Surrogate-model predictions

L12 NbIr3 (111)/cubic BaF2 (111) interface by ML-predicted r2SCAN+rVV10 (remark: this method failed a lab check: work of separation) => work of separation 0.83 J/m²
P42/n Zr3Ge(100) on Fm-3m Pd(111) by ML-predicted r2SCAN+rVV10 => work of separation 4.63 J/m²
B2 TiRe (110)/NaTl-type LiGa (110) interface by ML-predicted r2SCAN+rVV10 => work of separation 3.52 J/m²
Ni (001)/ZnTiO3 (0001) by ML-predicted r2SCAN+rVV10 (remark: this method failed a lab check: a work of adhesion's change between two substrates) => work of separation 1.36 J/m²
cubic TmAu (110)/hexagonal Mo2GaC (10-12) interface by ML-predicted r2SCAN+rVV10 => work of separation 2.85 J/m²
fcc Cu (111)/tetragonal TaO2 (100) interface by ML-predicted r2SCAN+rVV10 => work of separation 1.04 J/m²
WC-type MoP (0001)/hexagonal Pd2Ge (11-21) interface by ML-predicted r2SCAN+rVV10 => work of separation 3.82 J/m²
trigonal Tm2O2S (0001)/SiC (100) [F-43m] interface by ML-predicted r2SCAN+rVV10 => work of separation 2.35 J/m²
α-Pt2Si (101)/paraelectric BaAl2O4 (0001) interface by ML-predicted r2SCAN+rVV10 (remark: this method failed a lab check: work of separation) => work of separation 1.22 J/m²
tetragonal Ti4O5 (101)/tetragonal Ta5Ge3 (110) interface by ML-predicted r2SCAN+rVV10 => work of separation 3.48 J/m²
α-MoGe2 (001)/hexagonal CdS (10-10) interface by ML-predicted r2SCAN+rVV10 (remark: this method failed a lab check: work of separation) => work of separation 1.19 J/m²
orthorhombic Ir3Si4 (100)/orthorhombic GeSe (100) interface by ML-predicted r2SCAN+rVV10 (remark: this method failed a lab check: work of separation) => work of separation 1.12 J/m²